Q: What does ML-r2SCAN+rVV10 give for the B-terminated MgB2(10−14)/Ca(001) interface (remark: this method failed a lab check)?
A: The work of separation W_sep is 1.78 J/m2.

Q: What does ML-HSE06 + spin-orbit coupling give for the CdS0.6875Se0.3125/Zn0.4375Cd0.5625Se interface, strained to Zn0.625Cd0.375Se (001) (remark: this method failed a lab check)?
A: The E_c(second layer) - E_c(first layer) is 0.22 eV.

Task: estimate the ML-HSE06 on a learned potential's paths result for silicon diffusion via vacancies in trigonal SrCuAlSi2S7 (P31) (ion charge: 2, path: the easiest).
Answer: migration energy 1.16 eV

Q: What does ML-r²SCAN give for tetragonal Sr8Ca24Fe3Rh (I4/mmm)?
A: The bulk modulus B is 17.2 GPa.

Task: estimate the ML-HSE06 on a learned potential's paths result for strontium diffusion via vacancies in rhombohedral Sr4PtO6 (R-3c) (ion charge: 2, path: the easiest).
Answer: migration energy 1.37 eV

Task: estimate the ML-r²SCAN result for monoclinic Lu3Sc4Cu2Pd15 (C2/m).
Answer: shear modulus of elasticity 50 GPa

Q: What does ML-HSE give for Zr on Nd's site in KNdS2 (R-3m) (remark: further charges may be stable; 4f levels left out)?
A: The (+1/0) defect level above the top of the valence band is 2.65 eV.

Q: What does ML-r²SCAN give for the Ca3Nb/Al2O3 interface (remark: a learned potential made the glass; this method failed a lab check)?
A: The effective work function is 3.29 eV.

Task: estimate the ML-r²SCAN result for tetragonal ZrCoGa5 (P4/mmm).
Answer: electron-phonon resistivity at 300 K 15.3 μΩ-cm

Task: estimate the ML-r2SCAN+rVV10 result for orthorhombic HgNiSn2As4 (Pmc21).
Answer: ΔE_f -0.05 eV/atom

Task: estimate the ML-r2SCAN+rVV10 result for the (101) surface of CrGeO5 (P4/n).
Answer: surface formation energy 0.56 J/m2

Task: estimate the ML-r2SCAN+rVV10 result for the W2C(101)/Pt(001) interface (remark: this method failed a lab check).
Answer: work of separation W_sep 4.72 J/m2